These calculated values have been blurred a little, so none is exact

{"formula": "wurtzite GaN", "sg": "P63mc", "case": "B on Ga's site next to Li on Ga's site", "xc": "approximate HSE06 hybrid DFT", "binding energy of the complex for neutral defects (positive means attraction) [eV]": 0.51}
{"formula": "cubic Y2O3", "case": "pair made of yttrium-site calcium and yttrium-site germanium", "xc": "approximate HSE06 hybrid DFT", "binding energy of the complex for neutral defects (positive means attraction) [eV]": 4.25}
{"formula": "zincblende AlAs", "sg": "F-43m", "case": "pair made of aluminum-site silicon and the arsenic vacancy", "xc": "approximate HSE06 hybrid DFT", "remark": "Si_Al–v_As can rearrange into a lower defect", "binding energy of the complex for (Si_Al-V_As)^{0} from Si_Al^{+} + V_As^{-} (positive means attraction) [eV]": 0.89}
{"formula": "HfZrO4", "sg": "Pc", "case": "Al on Hf's site next to Al on Zr's site, an ordered alloy", "xc": "approximate HSE06 hybrid DFT", "binding energy of the complex for (Al_Hf-Al_Zr)^{2-} from Al_Hf^{-} + Al_Zr^{-} (positive means attraction) [eV]": -0.04}